The following values are all machine-learning estimates of the named functional's results, rather than calculations or measurements. Some random noise has been added.

Here the work of separation after relaxation for a layer of Ru(0001) on a substrate of BaSO4(100) with 5.2 atoms/nm² of carbon sandwiched between them (remark: this method failed a lab check: a work of adhesion's change between two substrates) is given by surrogate r2SCAN+rVV10 as 0.7 J/m².
At the surrogate r²SCAN level, the segregation energy per dopant atom for an interstitial sodium atom at the SiGe(110) face beneath a layer of LaSi2 (ThSi2 type) (remark: an idealized interface) is -1.87 eV.
Using surrogate HSE06, we find that the E_bind (neutral defects, isolated defects minus complex) for the Mg–Sb complex (Mg_Si–Sb_C) in 3C-SiC is 2.53 eV.
At the surrogate HSE06 level, the Eb (neutral defects, > 0 is attractive) for the Al_i-Cr_i associate in diamond-cubic germanium is 1.47 eV.
Within surrogate HSE06, the E_b (neutral pair from neutral constituents, positive means attraction) for the complex formed by a Re substitutional and a Sn substitutional in diamond cubic elemental silicon (Fd-3m) comes to -0.24 eV.
Using surrogate HSE06, we find that the binding energy Eb (positive = bound) for neutral pair from neutral constituents for a substitutional Li impurity next to a substitutional S impurity in elemental silicon is about 3.4 eV.
Property: binding energy (positive if they attract) (between neutral defects); system: the Sc_i–Cl_Si complex in silicon (Si); surrogate HSE06 value: about 2.2 eV.
The value we adopt for the surrogate HSE06 binding energy (positive if they attract) (between neutral defects) of an interstitial Nb atom next to an interstitial Fe atom in zinc-blende Si0.5Ge0.5 (an ordered alloy) is about 1.2 eV.
Result for the NiAl(110)/MgF2(110) interface after the addition of 1.3e15 hydrogen atoms per square centimetre (remark: this method failed a lab check: a work of adhesion's change between two substrates), surrogate r2SCAN+rVV10 level, relaxed work of separation: 0.4 J/m².
Surrogate HSE06 predicts the binding energy (positive if they attract) (between neutral defects) for the niobium-nitrogen pair (Nb$_{\mathrm{i}}$–N$_{\mathrm{i}}$) in rhombohedral perovskite LaAlO$_{3}$ to be 4.43 eV.
Going by surrogate HSE06, the capture energy (drop in energy on adding one neutral interstitial to the neutral cluster) for one hydrogen atom in an interstitial position added to a single Ga4V defect in diamond-cubic Ge (Fd-3m) should be about 2.3 eV.
